Calculated results with some random noise added

crystal; space group; system; functional; remark; result
m-ZrO2; -; Y_Zr substitutional defect paired with substitutional Y on the Zr site at nearest-neighbour distance; approximate HSE06; "the host may rearrange around Y_Zr–Y_Zr(+1); the host may rearrange around Y_Zr(+1)"; binding energy (attraction positive) for Y_Zr(0) + Y_Zr(+1) → Y_Zr–Y_Zr(+1) 1.41 eV
beta-Ga2O3; -; single Cl atom replacing O adjacent to Hf occupying one Ga site; approximate HSE06; -; binding energy (positive if they attract) (Fermi level at the conduction band's bottom) -0.84 eV
bulk 2H-MoS2; -; complex of Se on the S site and interstitial H; approximate HSE06; -; binding energy with pair and constituents neutral 0.19 eV
hexagonal La2O3; -; F in place of one O atom paired with substitutional N on the O sublattice; approximate HSE06; "the host may rearrange around F_O–N_O(+6); F_O–N_O(+6) may not be converged; the host may rearrange around N_O(+5); N_O(+5) may not be converged"; binding energy (positive if they attract) (F_O(+1) + N_O(+5) → F_O–N_O(+6)) -0.52 eV
zinc-blende InP; -; complex of Mg on the In sublattice and the O_P substitutional defect at nearest-neighbour separation; approximate HSE06; -; binding energy with pair and constituents neutral 1.47 eV
4H-SiC; P63mc; complex of one Al atom in place of a host Si atom and the Mg_Si substitutional defect at nearest-neighbour separation; approximate HSE06; -; binding energy at E_F = the valence band's top 0.41 eV
polar orthorhombic HfO2; -; Si in place of one Hf atom paired with Y on the Hf site; approximate HSE06; -; binding energy (positive if they attract) (Si_Hf(-2) + Y_Hf(-1) → Si_Hf–Y_Hf(-3)) -0.27 eV
α-Al2O3; -; one Zn atom in place of a host Al atom in the first coordination shell of the Al vacancy; approximate HSE06; "Zn_Al–v_Al(0) can rearrange into a lower defect; Zn_Al–v_Al can rearrange into a lower defect; v_Al can rearrange into a lower defect"; binding energy for all-neutral constituents 0.67 eV
zinc-blende GaAs; -; Cu at a site normally held by Ga paired with one N atom in place of a host As atom at nearest-neighbour distance; approximate HSE06; -; binding energy in the neutral charge state -0.01 eV
tetragonal SrTiO3; I4/mcm; F_O substitutional defect immediately neighbouring an empty Sr lattice site; approximate HSE06; "sensitive to the host's soft mode; the perfect host can distort, which the reference lacks; the host may rearrange around F_O–v_Sr(+2); a lower state of F_O–v_Sr(+2) may be missing; the host may rearrange around v_Sr(0)"; association energy for F_O(+1) + v_Sr(0) + h⁺ → F_O–v_Sr(+2) 0.73 eV
2H-AlN; -; nearest-neighbour pair of a vacancy left by a missing N atom and the V_Al defect; approximate HSE06; v_Al can rearrange into a lower defect; binding energy for E_F pinned at the conduction band's bottom 0.78 eV
alpha-quartz SiO2; -; V_O-V_Si pair; approximate HSE06; "v_O–v_Si(-2) may not be converged; the host may rearrange around v_Si(-2)"; binding energy of the pair in charge state -2 5.84 eV
CuAu-I ordered InGaAs2; P-4m2; Be_Ga-Si_Ga pair, an ordered alloy; approximate HSE06; Be_Ga–Si_Ga(0) can rearrange into a lower defect; neutral binding energy 0.85 eV
rutile SnO2; -; Sb-on-Sn substitution next to the Ta_Sn substitutional defect; approximate HSE06; -; binding energy for Sb_Sn(+1) + Ta_Sn(+1) → Sb_Sn–Ta_Sn(+2) -0.35 eV
diamond (C); -; substitutional nitrogen on the carbon sublattice beside beryllium at a carbon site; approximate HSE06; -; neutral complex dissociation energy 5.05 eV
zinc-blende ZnTe; -; nearest-neighbor pair of P replacing a Te atom and P on the Te site; approximate HSE06; -; complex binding energy for total charge 0 -0.1 eV
cubic BN; -; Be occupying one B site as a nearest neighbour of a single B vacancy; approximate HSE06; Be_B–v_B can rearrange into a lower defect; binding energy for E_F pinned at the valence band's top 0.77 eV
wurtzite GaN; P63mc; complex of Ca in place of one Ga atom and Mg on the Ga site; approximate HSE06; -; binding energy of the -2 complex -0.86 eV
InGaZnO4; P2/m; F replacing an O atom next to Si at a Ga site, an ordered alloy; approximate HSE06; -; binding energy (positive if they attract) (Fermi level at the valence band's top) -0.69 eV
zinc-blende GaSb; -; Ga at a Sb site paired with a missing Sb atom; approximate HSE06; "Ga_Sb–v_Sb(-3) can rearrange into a lower defect; the host may rearrange around Ga_Sb–v_Sb(-3); Ga_Sb–v_Sb can rearrange into a lower defect; v_Sb(-1) can rearrange into a lower defect; v_Sb can rearrange into a lower defect"; binding energy (positive if they attract) (Fermi level at the conduction band's bottom) 0.12 eV
Hf0.5Zr0.5O2 in hafnia's polar orthorhombic form, with Hf and Zr in alternate (001) planes; -; complex of Y at a site normally held by Hf and substitutional C on the O site at nearest-neighbour separation; approximate HSE06; "the host may rearrange around C_O–Y_Hf(+5); C_O–Y_Hf(+5) may not be converged; the host may rearrange around C_O(+6); C_O(+6) may not be converged"; binding energy of the +5 complex 1 eV
fluorite CaF2; -; one H atom in an interstitial position paired with an empty F lattice site at nearest-neighbour distance; approximate HSE06; the atom fills the vacancy; binding energy for E_F pinned at the conduction band's bottom -0.96 eV
rhombohedral perovskite LaAlO3; -; F in place of one O atom next to a La vacancy; approximate HSE06; -; binding energy (positive if they attract) (F_O(+1) + v_La(-3) → F_O–v_La(-2)) 0.76 eV
zinc-blende GaP; F-43m; N_P-H_i pair; approximate HSE06; -; reaction energy gain for N_P(0) + H_i(+1) → N_P–H_i(+1) 1.32 eV
HfSiO4; I41/amd; La_Hf-H_i complex; approximate HSE06; -; energy gain upon La_Hf(-1) + H_i(-1) → La_Hf–H_i(-2) -0.22 eV
wurtzite ZnO; P63mc; Ga on the Zn site beside Ga replacing a Zn atom; approximate HSE06; -; binding energy with pair and constituents neutral -0.72 eV
diamond cubic Si; -; complex of the Si_i defect and Sb at a site normally held by Si at nearest-neighbour separation; approximate HSE06; -; pair binding energy (Sb_Si(+1) + Si_i(+2) → Sb_Si–Si_i(+3)) -0.99 eV
zinc-blende AlAs; F-43m; Si on Al's site next to a vacancy of As; approximate HSE06; Si_Al–v_As can rearrange into a lower defect; pair binding energy (Si_Al(+1) + v_As(+1) → Si_Al–v_As(+2)) -0.46 eV
bixbyite In2O3; -; single N atom replacing O in the first coordination shell of Zr on the In sublattice; approximate HSE06; N_O–Zr_In(+3) has rearranged away from the named sites; binding energy of the +3 complex -1.19 eV
rock-salt MgO; -; nearest-neighbor pair of a vacant Mg site and Al substituting for Mg; approximate HSE06; -; complex binding energy, Al_Mg(+1) + v_Mg(-1) → Al_Mg–v_Mg(0) 0.21 eV
beta-Si3N4; P63/m; P_Si-Ti_Si pair; approximate HSE06; -; energy released by the reaction P_Si(+1) + Ti_Si(0) → P_Si–Ti_Si(+1) 0.16 eV